| crystal | space group | method | result |
|---|---|---|---|
| monoclinic Ca2Pd2Zn3 | No. 12 | ML-r²SCAN | stiffness coefficient c11 89 GPa |
| cubic Bi12Cu6O36W4Zr | No. 197 | ML-r²SCAN | atomization energy per atom with SOC 4.6 eV atom⁻¹ |
| tetragonal InRu2Y | No. 123 | ML-r²SCAN | resistivity–mean free path product along the best axis 8 ×10⁻¹⁶ Ω m² |
| Se3Zr3AlSb2 | P-62m | ML-r²SCAN | estimated E_g^SOC 0.0 eV |